At the ML-DFT (r2SCAN) level, monoclinic platinum gold antimonide PtAuSb<sub>4</sub> (space group P2<sub>1</sub>/c, no. 14) shows a formation energy per atom of -0.3 eV/atom.